These calculated values have been blurred a little, so none is exact.

Next is hexagonal BaNiO3(11-20) contacted by cubic YSb(100) (remark: this method failed a lab check: a barrier's change between two metals on one substrate), where approximate r²SCAN+rVV10 with HSE06 band edges puts the hole barrier height at 2.54 eV.
For reference, the approximate PBE0 acceptor level (0/-) above E$_v$ for the Y$_\text{Hf}$–Va$_\text{O}$ center in hafnia (HfO$_2$) (Pca2$_1$, no. 29) is 4.77 eV.
Next is vacancy-mediated Ru diffusion on the Mo sublattice in molybdenum (Mo), where approximate r²SCAN puts the migration barrier for 3D percolation at about 1.29 eV.
The entry for a V$_2$B$_3$(010)/6H SiC(10$\bar{1}$0) junction (remark: this method failed a lab check: work of separation) records the approximate r²SCAN+rVV10 work of separation per unit area as about 5.2 J/m2.
Going by approximate HSE, the metastable double acceptor level (-/2-) below E$_c$ for In on Ge's site next to interstitial F in diamond-cubic Ge (Fd-3m) should be about 1.01 eV.
Using approximate r²SCAN+rVV10 with HSE06 band edges, we find that the VBO (GeBi$_2$Te$_4$ relative to HgI$_2$) for a HgI$_2$/GeBi$_2$Te$_4$ van der Waals heterostructure (remark: this method failed a lab check: barrier for holes) is about 1.1 eV.
For a tetragonal YSi$_2$(001)/SiO$_2$(001) [I$\bar{4}$2d] junction (remark: this method failed a lab check: work of separation), we find the approximate r²SCAN+rVV10 work of separation per unit area to be 1.9 J/m2.
The approximate r²SCAN+rVV10 with HSE06 band edges number for the CBO (MoSTe relative to HfSe$_2$) of a MoSTe/HfSe$_2$ van der Waals heterostructure (remark: unreliable, as it has next to no gap) is about 1.4 eV.
The entry for substitutional Ge on the Al, Ga or In site at the In$_{0.5}$Al$_{0.5}$As/In$_{0.5}$Ga$_{0.5}$As(001) heterointerface (2D concentration of 1.44×10¹⁴ atoms per cm²) records the approximate HSE dopant energy in bulk In$_{0.5}$Al$_{0.5}$As relative to bulk In$_{0.5}$Ga$_{0.5}$As as about 0.10 eV.
In approximate HSE06 (Ansatz, on a learned potential's structure, coarse mesh), the segregation energy normalized by the number of defects associated with a (11-22) grain boundary in Ru with C in hole 2 and C in hole 3 is -0.7 eV.
The approximate HSE data give the double acceptor level (-/2-) below E$_c$ for the O$_\text{F}$–F$_\text{i}$ center in calcium fluoride (CaF$_2$) (Fm$\bar{3}$m, no. 225) (remark: O_F–F_i(-2) is lower with its parts further apart) as 4.24 eV.
Density functional theory with approximate r²SCAN puts the ΔG$_{seg}$ at grain boundaries for Au with S in solid solution (600 K) at -0.6 eV.
Approximate HSE predicts the double donor level (2+/+) below E$_c$ for the Sr$_\text{Hf}$–H$_\text{i}$ center in hafnia (HfO$_2$) (Pca2$_1$, no. 29) (remark: the host may rearrange around Sr_Hf–H_i(+2); the host may rearrange around Sr_Hf–H_i(+1)) to be about 5.46 eV.
Question: For the F$_\text{O}$–N$_\text{O}$ center in sapphire (aluminum oxide), what is the triple donor level (3+/2+) below E$_c$ in approximate HSE? Answer: 8.2 eV.
Property: metastable donor level (+/0) below E$_c$; system: the H$_\text{i}$–O$_\text{i}$ center in baddeleyite-type hafnia; approximate HSE value: about 3.3 eV.
